compound; space group; case; method; remark; result
Rb₇K₅O₆; Amm2; migration of the oxygen vacancy, ion charge: 2, path: the easiest; ML-HSE06 on a learned potential's paths; -; migration energy barrier 0.93 eV
HoRh₂; I4/mmm; -; ML-r2SCAN; -; intrinsic resistivity at 300 K 16.8 μΩ cm
DyTa3Se6; P6322; -; ML-HSE06; 4f levels left out; predicted energy band gap 0.87 eV
interface of In₀.₅₆₂₅Al₀.₁₂₅Ga₀.₃₁₂₅As with In₀.₅Al₀.₅As₀.₄₃₇₅P₀.₅₆₂₅ (substrate: In₀.₅₆₂₅Ga₀.₄₃₇₅P(110)); -; -; ML-HSE06 + spin-orbit coupling; this method failed a lab check; hole barrier from In₀.₅₆₂₅Al₀.₁₂₅Ga₀.₃₁₂₅As into In₀.₅Al₀.₅As₀.₄₃₇₅P₀.₅₆₂₅ 0.59 eV
a-As–Se–S (35 at.% As, 26 at.% Se and 39 at.% S); -; -; ML-r²SCAN with HSE06's shift; "a learned potential made the glass; this method failed a lab check"; predicted Tauc gap 1.85 eV
TiZn₂Cd₂PtO₈; C2; -; ML-r2SCAN; -; ε(0) 15.6
Pd6Ag2S; Fm-3m; (100) surface; an ML model of the study of adsorption in HSE06 (starting from r²SCAN's structures); -; HSE06 ΔE_ads(H) -0.60 eV
1L SnO/Ti₂CCl₂; -; -; ML-r²SCAN+rVV10; -; work of separation without relaxation 0.19 J m⁻²
UFeAl2; P21/m; (101) surface; ML-r2SCAN; -; surface energy 1.56 J m⁻²
Ge–amorphous Mg₀.₇Nb₀.₃O₁.₄₅ interface; -; -; ML-r²SCAN with hybrid band edges; "a learned potential made the glass; this method failed a lab check"; electron barrier from Ge into Mg₀.₇Nb₀.₃O₁.₄₅ 2.13 eV
Am₅O₂; C2/c; (100) surface plane; ML-r2SCAN; -; F adsorption energy (r2SCAN) -2.85 eV
amorphous ZrO₂–Co₃Nb interface, interfacial oxygen 2 nm⁻²; -; -; ML-r2SCAN; a learned potential made the glass; ideal work of separation with unrelaxed surfaces 3.20 J m⁻²
ordered Hf₀.₅Zr₀.₅CoSb; Pm; pair of Co_Zr and Zr_Co antisite defects, charge: 0; ML-r2SCAN; -; formation energy of a close antisite pair 4.29 eV
AuIn₂/β-Ga₂O₃(001) stack; -; -; ML-r²SCAN with HSE06 band edges; this method failed a lab check; Schottky barrier to the conduction band 0.86 eV
bilayer Ca2PBr2; -; -; ML-r²SCAN+rVV10; this method failed a lab check; reversible work of separation per unit interface area 0.209 J m⁻²
Ra₅Ho₈Zn₄O₂₁; I4/m; -; ML-r2SCAN; 4f levels left out; predicted energy band gap 3.88 eV
Sb8AgGa7O24; P21/m; -; ML-HSE06; -; predicted energy band gap 3.17 eV
ordered AgGa₀.₅Al₀.₅O₂; P-3m1; silver-site thulium; ML-r²SCAN with HSE06 band edges; "further charges may be stable; 4f levels left out"; donor level (+1/0) above Ev 2.29 eV
RbCl(100) on a MgTi₂O₅(110) substrate, coincidence cell 2; -; -; ML-r²SCAN+rVV10 with HSE06 band edges; -; hole barrier from RbCl into MgTi₂O₅ -0.26 eV
KH(100) on Ba₃Nb₂O₈(01-12); -; -; ML-r²SCAN+rVV10; this method failed a lab check; work of separation (WoS) 0.47 J m⁻²
ZnGeN2; Pna21; N vacancy; ML-r²SCAN with HSE06 band edges; further charges may be stable; donor level (+1/0) above Ev 2.73 eV
NbAsO₄; I4₁md; -; ML-r²SCAN+rVV10, averaged at 300 K; -; average effective mass of holes 1.30 m_e
ordered AgBTe₀.₅S₁.₅; C2; (101) surface plane; ML-r2SCAN; -; surface energy 0.25 J m⁻²
Zr₂Sn₁₃Ir₆Pt₉Au₃; Fm-3m; -; ML-r2SCAN; -; incompressibility 158 GPa
CuZn(110) in contact with anti-CdI2-type Nb₂C(01−11); -; -; ML-r²SCAN+rVV10; this method failed a lab check; interfacial cleavage energy 3.02 J m⁻²
Hf2Si on H-terminated diamond(110); -; -; ML-r2SCAN; -; areal energy density of the interface 1.23 J m⁻²
monolayer Bi2Se3 on Cu3Au(111); -; -; ML-r²SCAN+rVV10 with HSE06 band edges; this method failed a lab check; Schottky barrier to the conduction band -0.84 eV
Hf₃AlO; Cmcm; -; ML-r2SCAN; -; intrinsic resistivity at 300 K 36.6 μΩ cm
1L ZrS₂/ZrSiTe; -; -; ML-r²SCAN+rVV10 with HSE06 band edges; this method failed a lab check; Schottky barrier to the conduction band 0.29 eV
interface of GaP with MgSSe (Se fraction 0.4375) (substrate: GaP(001)); -; -; ML-HSE06 + spin-orbit coupling; this method failed a lab check; hole barrier from GaP into MgS₀.₅₆₂₅Se₀.₄₃₇₅ 1.40 eV
TiRu(100) on Ca₄Sb₂O(001); -; -; ML-r²SCAN+rVV10 with HSE06 band edges; this method failed a lab check; Schottky barrier to the conduction band 0.31 eV
Ca₃Zr₂MnFeIr₂; Cm; (11-1) surface plane; ML-r2SCAN; -; surface energy 1.07 J m⁻²